Compound; Space group; System; Theory; Remark; Result
Hf8Sc21TaSiC14; #59; -; ML-DFT-LDA; -; E_f -0.61 eV/atom
Ru(0001) on Si-ended V3Si(111) (A15 structure); -; -; ML-r2SCAN+rVV10; this method failed a lab check; interfacial work of separation 4.72 J m-2
Mg3CdSe4; #215; Mg interstitial migration, ion charge: 2, path: the easiest; ML-HSE06 on a learned potential's paths; -; migration energy ΔEm 0.96 eV
Ti8FeRh3; #21; -; ML-r2SCAN meta-GGA; -; ωp 2.90 eV
Bi2Ge4O11; C2/m; (26-1) surface, from the bulk band edges; ML-r2SCAN meta-GGA; -; ionisation energy 7.46 eV
Na4WSe4S; #143; -; ML-r2SCAN meta-GGA; -; G 7.9 GPa
SrSnO3/SrTiO3 on KNbO3(001); -; -; an ML model of a dielectric-dependent hybrid with spin–orbit coupling; this method failed a lab check; VBM of SrSnO3 relative to SrTiO3 -1.01 eV
LaAuGe; #187; -; ML-r2SCAN, from the Fermi surface; -; ⟨ωp⟩ 2.69 eV
SrGeV2O8; #147; Ge self-interstitial; ML-r2SCAN with HSE06 band edges; further charges may be stable; charge-state transition level (0/-1) referenced to the VBM 4.09 eV
tetragonal CaGeN2 (100)/rhombohedral Al4C3 (0001) interface; -; -; ML-r2SCAN+rVV10 with HSE06 band edges; -; VBM of CaGeN2 relative to Al4C3 -0.77 eV
YSc2Rh2In3; Amm2; -; ML-r2SCAN meta-GGA; -; incompressibility 94 GPa
Ir; #225; isolated Hf impurity; ML-r2SCAN meta-GGA; -; E_sol relative to the pure solute element -2.50 eV
NpBr2Cl2; #65; -; ML-HSE06 hybrid DFT; -; optical permittivity ε_opt 3.67
MnSnF4; #217; (2 1 1) surface plane, from the bulk band edges; ML-HSE06 hybrid DFT; -; ionisation energy 6.93 eV
tetragonal AgAlS2 (101)/cubic LuNiSb (110) interface; -; -; ML-r2SCAN+rVV10 with HSE06 band edges; -; VBM of AgAlS2 relative to LuNiSb -1.83 eV
CaReO6; #5; -; ML-r2SCAN+U, with HSE06's ε∞; -; low-frequency dielectric constant 7.7
amorphous Hf19Ge14Se67; -; -; ML-r2SCAN meta-GGA; a learned potential made the glass; static dielectric constant ε0 12.5
ZrFe; #227; Zr/Fe site exchange, charge: 0; ML-r2SCAN meta-GGA; -; formation energy of a close antisite pair 1.51 eV
Lu3Mg2Co3I18F4; R-3; -; ML-r2SCAN+U and HSE06; -; low-frequency dielectric constant 8.6
InRh7Se20; #8; -; ML-G0W0 with spin-orbit coupling; -; predicted band gap 0.62 eV
a-Ge47As21Te19Se13; -; -; ML-r2SCAN with HSE06's shift; "a learned potential made the glass; this method failed a lab check"; predicted optical gap E_opt from Tauc extrapolation 0.46 eV
orthorhombic TaVO5 (101)/rhombohedral Bi2Te2Se (0001) interface; -; -; ML-r2SCAN+rVV10 with HSE06 band edges; -; VBM of TaVO5 relative to Bi2Te2Se -3.38 eV
4H-SiC–a-Zr0.8Ga0.2O1.9 interface; -; -; ML-r2SCAN with hybrid band edges; "a learned potential made the glass; this method failed a lab check"; conduction-edge offset (Zr0.8Ga0.2O1.9 minus 4H-SiC) 0.42 eV
InAsP (P fraction 0.9375)/AlGaAs (Al fraction 0.4375) heterojunction, coherently strained to (001)-oriented GaAs; -; -; ML-HSE06 with spin–orbit coupling; this method failed a lab check; VBM of InAs0.0625P0.9375 relative to Al0.4375Ga0.5625As 0.00 eV
rhombohedral KNdTe2 (0001) on orthorhombic Sr2SnS4 (100), coincidence cell 2; -; -; ML-r2SCAN+rVV10; this method failed a lab check; interfacial work of separation 0.59 J m-2
cubic AlAs (110) on cubic PbF2 (111); -; -; ML-r2SCAN+rVV10; this method failed a lab check; interfacial work of separation 1.17 J m-2
Ba2Gd2O2Se3; #12; Ir-for-Ba substitution; ML-r2SCAN with HSE06 band edges; further charges may be stable; charge-state transition level (0/-1) referenced to the VBM 1.56 eV
a-Se57Te19In16As8; -; -; ML-r2SCAN+rVV10; a learned potential made the glass; E 21.6 GPa
BaCaGa4O8; Imm2; (110) surface; an ML model of the study of adsorption in HSE06 (starting from r2SCAN's structures); -; ΔE_F* (HSE06) 0.24 eV
cubic LuIr2 (110) on tetragonal Mo3B2 (100); -; -; ML-r2SCAN+rVV10; this method failed a lab check; interfacial work of separation 5.35 J m-2
Li2O2; #194; Cl-for-O substitution; ML-r2SCAN with HSE06 band edges; further charges may be stable; charge-state transition level (+1/0) referenced to the VBM 0.95 eV
Hf4Zn2N; #2; -; ML-r2SCAN+rVV10; -; incompressibility 146 GPa